Machine-learning estimates for materials that may not exist (not simulated directly)

SrPdSe in I4/mmm was studied in ML-r2SCAN+rVV10 shifted to the HSE06 gap, where its 589 nm refractive index equals 3.3. NaBiZnF6 in I-42d was studied in ML-r2SCAN shifted to the HSE06 gap, where its 589 nm refractive index equals 1.6. ErMn2H6 in F-43m was studied in ML-r2SCAN shifted to the HSE06 gap, where its 589 nm refractive index equals 3.3. Within ML-r2SCAN+U shifted to the HSE06 gap, Ba4ZnNi2O9 in P321 is found to have a 589 nm refractive index of 2.4. Within ML-r2SCAN shifted to the HSE06 gap, Cs3Cu2CdF9 in P-3m1 is found to have a 589 nm refractive index of 1.7. Within ML-r2SCAN+U shifted to the HSE06 gap, La8Mn2Cd3Co3O24 in Cm is found to have a 589 nm refractive index of 2.7. Cs2(SH)F in P2_1/m was studied in ML-r2SCAN shifted to the HSE06 gap, where its 589 nm refractive index equals 1.7. Within ML-r2SCAN shifted to the HSE06 gap, Li5Ti4InP4O22 in R3 is found to have a 589 nm refractive index of 1.9. MnTaO2N in Cc was studied in ML-r2SCAN+rVV10 shifted to the HSE06 gap, where its 589 nm refractive index equals 2.5. NaCeMoP2Br2F2 in P-1 was studied in ML-r2SCAN shifted to the HSE06 gap, where its 589 nm refractive index equals 2.5. Rb4Cd2PbCu in Amm2 was studied in ML-r2SCAN shifted to the HSE06 gap, where its 589 nm refractive index equals 3.3. Within ML-r2SCAN shifted to the HSE06 gap, Na2Sm2IrO7 in R-3c is found to have a 589 nm refractive index of 2.8.